| Crystal | Symmetry | Functional | Crystallographic density Dx [g/cm³] |
|---|---|---|---|
| tetragonal ordered Sn₀.₂₅Ge₀.₅Si₀.₂₅ | I4̄2d | ML-HSE06 | 4.92 |
| trigonal CNa₃O₁₄Ti₁₇ | P312 | ML-r²SCAN+rVV10 | 4.68 |
| orthorhombic BaSi₂Y | Amm2 | ML-r²SCAN | 4.40 |
| cubic CoPtZn₂ | Fm3̄m | ML-r²SCAN | 12.2 |